Machine-learning estimates, not calculations

We ran estimated HSE06 on the Zr_Hf-Mn_i pair in monoclinic HfO2 (space group P21/c) and found that its energy released by the reaction Zr_Hf(0) + Mn_i(0) → Zr_Hf–Mn_i(0) is 0.08 eV.
We ran ML-estimated HSE06 on Cd_Si with a neighbouring V_Si with charge 0 in SiC (space group P63mc) (4H) and found that its migration barrier is 5.38 eV.